At the ML-DFT (r2SCAN) level, CoAs on α-Ga2O3(11-20) shows an interface energy per unit area of 1.74 J m⁻².
According to ML-DFT (r2SCAN), a PtSi/4H-SiC(000-1) Schottky contact has an interface energy per unit area of 1.34 J m⁻².
At the ML-DFT (r2SCAN) level, a Nb4N5/GaN(000-1) Schottky contact shows an interface energy per unit area of 1.00 J m⁻².
At the ML-DFT (r2SCAN) level, a LaGe/InAs(100) Schottky contact shows an interface energy per unit area of -0.66 J m⁻².